Approximate values from a learned model for real and hypothetical materials.

Calculations on a neutral Zn vacancy in Co3ZnC (space group Pm-3m) (Zn-rich) with ML-r²SCAN yield a formation energy E$_f$ of 2.1 eV.
With ML-r²SCAN, we obtain for AlB$_2$Ti$_2$ (space group P$\bar{6}$m2) an incompressibility of 167 GPa.
Calculations on RbHf6SnS6 (space group P4/nmm) with ML-GGA-PBEsol yield a G of 39 GPa.
With ML-r²SCAN+rVV10, we obtain for Fe(110) on top of spinel-type MgAl$_2$O$_4$(001) (remark: this method failed a lab check) an ideal work of separation (W$_{sep}$) of 1.0 J/m^2.
Calculations on MnNi3Al4 (space group Cmmm) with ML-r²SCAN yield a G of 77 GPa.
With ML-r²SCAN, we obtain for Al in dilute solid solution in Cr (space group Im$\bar{3}$m) a solution energy E$_{sol}$ (elemental solute reference) of -0.4 eV.
Calculations on Mn$_2$Nb$_3$Ru$_4$TaZr (space group P$\bar{4}$m2) with ML-r²SCAN yield a formation energy from the elements of -0.3 eV/atom.
Calculations on I41/amd BaCu2O2(100) on P4/nmm AgLaOS(102) with ML-r²SCAN+rVV10 (remark: this method failed a lab check) yield a separation work of 1.2 J/m^2.
With ML-r²SCAN, we obtain for the crystalline Mo$_3$HfC$_4$–a-Al$_2$O$_3$ interface, with 4.5 O/nm² at the interface (remark: a learned potential made the glass) an unrelaxed work of separation of 2.4 J/m^2.
With ML-r²SCAN with hybrid band edges, we obtain for Si covered by a-P$_{0.7}$Sc$_{0.3}$O$_{2.2}$ (remark: a learned potential made the glass; this method failed a lab check) a conduction band offset E$_c$(P$_{0.7}$Sc$_{0.3}$O$_{2.2}$) − E$_c$(Si) of 3.3 eV.
With ML-r²SCAN, we obtain for amorphous Te–Ti–La–Ge–O (15.8 at.% Te, 14.8 at.% Ti, 1.7 at.% La, 1.3 at.% Ge and 66.4 at.% O) (remark: a learned potential made the glass) a static dielectric constant ε$_0$ of 23.
Calculations on As$_6$Sb$_2$SiSn$_3$Zn$_4$ (11$\bar{1}$) (space group Cm) with ML-r²SCAN+rVV10 yield an E$_{surf}$ of 0.7 J/m^2.
With ML-r²SCAN with HSE06 band edges, we obtain for the Si(100)–HfSn interface, with Ca segregation (remark: this method failed a lab check) an n-SBH of 0.2 eV.
With an ML model of a dielectric-dependent hybrid + spin-orbit coupling, we obtain for Sr0.5Pb0.5HfO3/Y0.5Bi0.5Al0.25Sc0.75O3 on LaScO3(001) (remark: this method failed a lab check) a valence band offset E$_v$(Sr$_{0.5}$Pb$_{0.5}$HfO$_3$) − E$_v$(Y$_{0.5}$Bi$_{0.5}$Al$_{0.25}$Sc$_{0.75}$O$_3$) of 0.0 eV.
Calculations on BiHgLi$_2$ (110) (space group C2/c) with ML-r²SCAN+rVV10 yield a work function Φ of 3.8 eV.
With ML-r²SCAN with HSE06 band edges, we obtain for interstitial Cs in Cs2Co2O5 (space group Cmcm) (remark: further charges may be stable) a (0/1-) charge transition level above the VBM of 2.9 eV.
With ML-r²SCAN, we obtain for Hf in dilute solid solution in face-centered cubic Pd a solution energy E$_{sol}$ (elemental solute reference) of -3.8 eV.
Calculations on P on S's site in Cs8Y7ScS16 (space group P-4) with ML-r²SCAN+rVV10 with HSE06 band edges (remark: further charges may be stable) yield a (0/1-) charge transition level above the VBM of 1.3 eV.
With ML-r²SCAN+U, we obtain for Co$_2$CuO$_6$Sb (space group P1) (remark: without LO-TO splitting) a highest-frequency Γ mode without LO–TO splitting of 664 cm-1.
With ML-GGA-PBEsol, we obtain for La3Th3FeCoGe8 (space group P4mm) an incompressibility of 91 GPa.
Calculations on the ZrTe$_2$–single-layer MoTe$_2$ interface with ML-r²SCAN+rVV10 yield an unrelaxed work of separation W$_{sep}$ of 0.3 J/m^2.
With ML-r²SCAN and r²SCAN+rVV10, we obtain for Al$_5$In$_3$MgSe$_4$Te$_9$ (space group C2) a static ε$_r$ of 10.
Calculations on La in dilute solid solution in C (space group P6$_3$/mmc) with ML-r²SCAN+rVV10 yield a solution energy E$_{sol}$ (elemental solute reference) of 6.9 eV.
With ML-r²SCAN+rVV10, we obtain for Li$_3$SbSe$_4$ (space group I$\bar{4}$2m) a formation energy from the elements of -0.9 eV/atom.